Estimated by a model fitted to DFT

ML-estimated r²SCAN predicts that silicon-vacancy-assisted migration of silicon-site tin in 3C-SiC (#216) (2- charge state) has a migration barrier of 3.7 eV.